Estimates, from a fitted model

For each compound: ML-estimated Debye temperature [K]; ML-estimated energy of formation [eV/atom]
Li₃Zn₂PO₆ | 510, -2.37
Pt₀.₉₈Au₀.₀₂ | 240, 0.03
Ta₀.₉Zr₀.₁ | 250, -0.04
Tb₀.₇₅Nd₀.₂₅Cu₄Ag [F4̄3m] | 270, -0.20
Ba₂Cu₂Co(SeO)₂ | 230, -1.53
AlV6S8 | 430, -1.15
KSiCa₃ | 250, -0.32
SnS₀.₅Se₀.₅ [Pnma] | 200, -0.49
YSnPd [F-43m] | 270, -0.97
HfNb₃B₄ | 680, -0.88
ZrSe₁.₇₁O₀.₂₉ | 230, -1.79
WAu₃Br₄ | 110, -0.29
Ba₃Ru₂O₇ | 350, -2.26
Cd3Co4Ge13Sm6Ta4 | 300, -0.60
CaIn₂Si₂O₈ | 480, -2.75
LuPt₀.₇Co₀.₃P | 260, -1.27
V₀.₈₈Ta₀.₁₂ [Im3̄m] | 340, -0.05
TbNi₀.₅₉₂Bi₁.₉Te₀.₁₄₈ | 180, -0.67
Na₀.₄₇Cu₀.₅₃In₅S₈ | 250, -0.75
AgFeAs | 240, -0.03
Zr₀.₉V₀.₁As₁.₄Se₀.₅ | 340, -1.05
Yb3Te4Pt3 | 180, -1.15
TaAlPt2 | 230, -0.83
Ta₀.₉₈Zr₀.₀₂ | 260, -0.03